These notes report only estimates from a machine-learned model of what the named methods would give, not calculations or measurements. Some random noise has been added.

ML-HSE06 hybrid DFT | the Sn(Ge)–La(Ge) center in α-germanium | pairing energy (positive = bound) for neutral defects | 0.52 eV
Question: For a Ga-for-Si substitution adjacent to Cu at an interstitial site (Ga_Si–Cu_i) in zinc blende Si0.5Ge0.5 (alloy with ordered site occupancy), what is the E_b (energy cost of separating the pair) for neutral defects in ML-HSE06 hybrid DFT? Answer: about 1.4 eV.
At the ML-HSE06 hybrid DFT level, the E_b for neutral defects (isolated defects minus complex) for Li at an interstitial site next to Zn at an interstitial site (Li(i)–Zn(i)) in diamond cubic Si is about 0.59 eV.
The value we adopt for the ML-HSE06 hybrid DFT pairing energy for neutral pair from neutral constituents (isolated defects minus complex) of a pair made of a Na interstitial defect and substitutional Au in α-germanium is 1.2 eV.
Modelling a silicon vacancy adjacent to a niobium interstitial ($\mathrm{V_{Si}}$–$\mathrm{Nb_{i}}$) in zinc-blende SiGe (F$\bar{4}$3m, alloy in an ordered configuration) with ML-HSE06 hybrid DFT, one finds that the association energy for neutral pair from neutral constituents (> 0 is attractive) is 2.7 eV.
With the ML-HSE06 hybrid DFT functional, the trap binding energy (last interstitial only, all species neutral, positive if trapped) for the defect in diamond cubic Si (Fd-3m) made by adding one vanadium atom in an interstitial position to a vacancy with one C on neighbouring lattice sites works out to 4.3 eV.
This section concerns Mo on Si's site next to Ni on Si's site in diamond cubic Si (Fd-3m), whose E_b (neutral pair from neutral constituents, energy cost of separating the pair) in ML-HSE06 hybrid DFT is 0.8 eV.
According to ML-HSE06 hybrid DFT, the Eb (positive means attraction) for neutral defects for a Ga atom occupying a Ge lattice site adjacent to a Ta atom occupying a Si lattice site in zincblende SiGe (an ordered alloy) equals about 1.2 eV.
Modelling Fe at a substitutional site paired with an interstitial Mo atom in diamond cubic Si with ML-HSE06 hybrid DFT, one finds that the E_bind (isolated defects minus complex) for neutral pair from neutral constituents is 2.3 eV.
